# Properties predicted by machine learning for materials that may not exist

BaCsPO$_4$ (P2$_1$/m, #11) / ML-r2SCAN / bulk modulus: 34.9 GPa
MoO3 (100) (Pnma) on Cu2ZnGeS4 (001) (I-42m) / ML-r2SCAN+rVV10 (remark: this method failed a lab check) / work of separation: 0.45 J/m²
non-crystalline (In$_2$O$_3$)$_{0.321}$(GeO$_2$)$_{0.54}$(Al$_2$O$_3$)$_{0.139}$ / ML-r2SCAN+rVV10 (remark: a learned potential made the glass) / Young's modulus: 100 GPa
InCuCa$_3$Se$_7$(11$\bar{2}$0) slab (P6$_3$, #173) / ML-BEEF-vdW, on RPBE's structures / adsorption energy of Cl by BEEF-vdW: -0.84 eV
NH4F·NH3 (Pca21, #29) / ML-r2SCAN+rVV10 / mean electron mass: 0.59 m_e
MgZn2BeS4 (I-42m), at 300 K / ML-r2SCAN / isotopically pure lattice thermal conductivity: 17.9 W/(m K)
Mg$_2$SrGeS$_4$ (P3m1, #156) / ML-r2SCAN / bulk modulus: 55 GPa
Bi7Ge8SbTe20 (P3m1) / ML-r2SCAN and r2SCAN+rVV10 / electronic permittivity: 28.3
MoN$_2$ (Fd$\bar{3}$m, #227), substitutional sulfur impurity at the nitrogen site / ML-DD-RSH-CAM (remark: further charges may be stable) / transition level above valence band (+1/0): 1.35 eV
AlInMn$_4$O$_7$ (P6$_3$/mmc, #194), neutral vacancy on the manganese sublattice, manganese chemical potential at its upper limit / ML-r2SCAN / defect formation energy: 3.15 eV
HoLiTeSe (P$\bar{4}$2$_1$m, #113) / ML-r2SCAN and r2SCAN+rVV10 / static permittivity: 14.4
Cu$_2$CdGeTe$_4$ (001)/SrCN$_2$ (11$\bar{2}$0) / ML-r2SCAN+rVV10 (remark: this method failed a lab check) / work of separation: 0.55 J/m²